Estimates, from a fitted model

# ML-estimated energy gap [electronvolts]; ML-estimated Young modulus [GPa]
Mn₀.₁Fe₀.₉CuO₂: 1.27 124
Al4GeAs2Se: 1.75 92
Mg₃Sb₁.₂₁Bi₀.₇₉: 0.26 38.6
CuV₂Ca₂O₈: 2.21 96
Zn₀.₉₃Hg₀.₀₇Te: 1.88 59
CuIn0.23Zn0.77Se2: 1.25 63
CdO6Rb2Se1.84Te0.16: 4.47 50
Y₀.₁₂La₂.₈₈GaCuSe₇: 1.86 72